Learned estimates of DFT results for real and hypothetical materials (not first-principles results)

According to ML-r2SCAN shifted to the HSE06 gap with spin–orbit coupling, NaPb₂AcSe₄ (sodium lead actinium selenide) (space group #52) has an estimated energy difference ΔE (absorption onset minus band gap) of 0.189 eV.
According to ML-r2SCAN+rVV10 shifted to the HSE06 gap, Mg₄SnO₆ (magnesium tin oxide) (space group #9) has an estimated energy difference ΔE (absorption onset minus band gap) of 0.081 eV.